Estimated by a model fitted to DFT

Pnma SrSnO3(001) on Imma NiFe2O4(100) [spinel (110)] was studied in ML-estimated r²SCAN+rVV10, where its work of separation equals 3.1 J/m².
Within ML-estimated r²SCAN+rVV10, the NbN(100) [Fm-3m]/GdScO3(100) [Pnma] interface (remark: this method failed a lab check: work of separation) is found to have a work of separation of 2.2 J/m².
Im-3m K(110) on R-3c Ti2O3(11-20) was studied in ML-estimated r²SCAN+rVV10, where its work of separation equals 0.6 J/m².
Within ML-estimated r²SCAN+rVV10, the Ru(0001)–NbB(111) (CrB type) interface (remark: this method has passed no lab check, and failed one on pairs that react) is found to have a work of separation of 5.3 J/m².
the Y5Si3(0001) [P63/mcm]/InAs(111)A [F-43m] interface was studied in ML-estimated r²SCAN+rVV10 (remark: this method failed a lab check: work of separation), where its work of separation equals 2.2 J/m².
the ZrMo2(111) [Fd-3m]/CuGaS2(103) [I-42d] interface was studied in ML-estimated r²SCAN+rVV10 (remark: this method failed a lab check: work of separation), where its work of separation equals 3.4 J/m².
the YPt3(110) [Pm-3m]/VB(001) [Cmcm] interface was studied in ML-estimated r²SCAN+rVV10, where its work of separation equals 4.9 J/m².
the Fe(100) [Im-3m]/SrAgP(10-10) [P63/mmc] interface was studied in ML-estimated r²SCAN+rVV10 (remark: this method failed a lab check: work of separation), where its work of separation equals 2 J/m².
the ScNiSb(100) [F-43m]/InP(100) [F-43m] interface was studied in ML-estimated r²SCAN+rVV10, where its work of separation equals 2.2 J/m².
the VH2(111) [Fm-3m]/Ti5Si3(0001) [P63/mcm] interface was studied in ML-estimated r²SCAN+rVV10, where its work of separation equals 2.8 J/m².
F-43m NdPdBi(100) on P213 RuSi(100) was studied in ML-estimated r²SCAN+rVV10, where its work of separation equals 2.7 J/m².
the Ti2InN(0001) [P63/mmc]/Ag(111) [Fm-3m] interface was studied in ML-estimated r²SCAN+rVV10, where its work of separation equals 3.4 J/m².
Within ML-estimated r²SCAN+rVV10, Fm-3m ZrB12(111) on P6/mmm TaB2(0001) is found to have a work of separation of 7.3 J/m².
Within ML-estimated r²SCAN+rVV10, Fm-3m YH2(111) on P63/mmc Hf2S(10-10) is found to have a work of separation of 1.5 J/m².
Within ML-estimated r²SCAN+rVV10, I41/amd Sn(110) on P4/nmm InBi(102) is found to have a work of separation of 0.7 J/m².
Within ML-estimated r²SCAN+rVV10, the CrI3(0001) [R-3]/SrMg2Sb2(0001) [P-3m1] interface is found to have a work of separation of 0.3 J/m².